Estimated by a model fitted to DFT

We ran surrogate HSE06 on the Ag_Hf-La_Hf complex in polar orthorhombic HfO2 and found that its binding energy (positive if they attract) (Ag_Hf(0) + La_Hf(0) → Ag_Hf–La_Hf(0)) is 0.92 eV.